Formula  Symmetry  Case  Theory  Isochoric heat capacity Cv [MJ/(m³ K)]
SrCrF<sub>5</sub>  P2<sub>1</sub>2<sub>1</sub>2<sub>1</sub>  temp. 300 K  ML-r2SCAN+U  2.59
CsZn2AlO4  C2  at 300 K  ML-DFT (r2SCAN)  2.14
Cs<sub>4</sub>Rb<sub>6</sub>Zr<sub>5</sub>As<sub>10</sub>  Ibam  temp. 300 K  ML-DFT (r2SCAN)  1.09
La3Sm3Mn2Ga2S14  P3m1  at 300 K  ML-DFT (r2SCAN)  1.66
Ba<sub>6</sub>Gd<sub>2</sub>In<sub>2</sub>Ge<sub>3</sub>Te<sub>12</sub>Se<sub>4</sub>  R-3c  temp. 300 K  ML-r2SCAN+rVV10  1.17
Sr<sub>3</sub>Ca<sub>2</sub>Mg<sub>15</sub>Si<sub>10</sub>  P-3m1  temp. 300 K  ML-DFT (r2SCAN)  1.68
NaZr<sub>2</sub>N<sub>3</sub>  Cmc2<sub>1</sub>  temp. 300 K  ML-DFT (r2SCAN)  2.24
Ca<sub>2</sub>InSbO<sub>6</sub>  R3  temp. 300 K  ML-DFT (r2SCAN)  2.52
SrFe<sub>14</sub>O<sub>22</sub>  P4/ncc  temp. 300 K  ML-r2SCAN+U  2.97
Nb<sub>2</sub>TeSe<sub>3</sub>I<sub>4</sub>  P-1  temp. 300 K  ML-r2SCAN+rVV10  1.27
LuNbO<sub>4</sub>  Pc  temp. 300 K  ML-DFT (r2SCAN)  2.65
Bi<sub>12</sub>CuO<sub>20</sub>  I222  temp. 300 K  ML-r2SCAN+U  2.19
HoBi<sub>2</sub>O<sub>4</sub>Br  P4/mmm  temp. 300 K  ML-DFT (r2SCAN)  2.05
Zn<sub>3</sub>WN<sub>4</sub>  I-42m  temp. 300 K  ML-DFT (r2SCAN)  2.58
LaO(OH)  P2<sub>1</sub>/m  temp. 300 K  ML-r2SCAN+U  2.32
Rb<sub>3</sub>Fe<sub>2</sub>Br<sub>9</sub>  P6<sub>3</sub>/mmc  temp. 300 K  ML-r2SCAN+U+rVV10  1.29
PaGe6S8  R-3  at 300 K  ML-DFT (r2SCAN)  1.59
Ge(SO<sub>4</sub>)<sub>2</sub>  R3  temp. 300 K  ML-DFT (r2SCAN)  2.11
Ba<sub>2</sub>PtTiO<sub>6</sub>  P2<sub>1</sub>/c  temp. 300 K  ML-DFT (r2SCAN)  2.54
RbLi2FeV2O8  P-3  at 300 K  ML-r2SCAN+U  2.38
ordered AlSb<sub>0.5</sub>As<sub>0.5</sub>  P-4m2  temp. 300 K  ML-r2SCAN+rVV10  1.44
Zn<sub>3</sub>Se<sub>2</sub>S  Cc  temp. 300 K  ML-r2SCAN+rVV10  1.81
CsKCa<sub>2</sub>As<sub>2</sub>  P4mm  temp. 300 K  ML-r2SCAN+rVV10  1.14
AgZn<sub>2</sub>LuO<sub>4</sub>  I-42m  temp. 300 K  ML-DFT (r2SCAN)  2.48
Y<sub>3</sub>RhO<sub>6</sub>  R-3  temp. 300 K  ML-r2SCAN+U  2.39
RbHgAuS<sub>2</sub>  Pcca  temp. 300 K  ML-r2SCAN+rVV10  1.44
Y<sub>3</sub>In<sub>7</sub>SnO<sub>17</sub>  R-3  temp. 300 K  ML-DFT (r2SCAN)  2.48
Ca<sub>2</sub>MgSbAs  Cmc2<sub>1</sub>  temp. 300 K  ML-r2SCAN+rVV10  1.42
K2Sr2Si2O7  P21  at 300 K  ML-DFT (r2SCAN)  2.09
FeBi<sub>2</sub>Te<sub>4</sub>  R-3m  temp. 300 K  ML-r2SCAN+rVV10  1.30
Ba<sub>3</sub>Cd<sub>2</sub>PtO<sub>7</sub>  C2  temp. 300 K  ML-DFT (r2SCAN)  2.22
NiCO2  P1  at 300 K  ML-r2SCAN+U  2.61